formula  functional  remark  W_sep [J m-2]
Fm-3m ScAs(100) on top of F-43m BAs(110)  ML-r²SCAN+rVV10  this method failed a lab check  0.8
Cmcm VB(010) on top of P-3m1 SrMg₂As₂(0001)  ML-r²SCAN+rVV10  this method failed a lab check  2.2
Pna2₁ BiInO₃(100) on top of Pm-3m BaSnO₃(110)  ML-r²SCAN+rVV10  this method failed a lab check  2.6
F-43m BAs(110) on top of Pnma Ca₂Sn(100)  ML-r²SCAN+rVV10  this method failed a lab check  1.0
Fm-3m Fe3Si(110) on Fm-3m LiF(100)  ML-r²SCAN+rVV10  this method failed a lab check  0.4
P-3m1 NiTe₂(0001) on top of F-43m TiNiSn(110)  ML-r²SCAN+rVV10  this method failed a lab check  1.7
Pmn2₁ AgCu₂PS₄(010) on top of Pnma Ba₃GeO(010)  ML-r²SCAN+rVV10  this method failed a lab check  1.0
Fm-3m PbS(110) on Fm-3m TiC(100)  ML-r²SCAN+rVV10  this method failed a lab check  0.8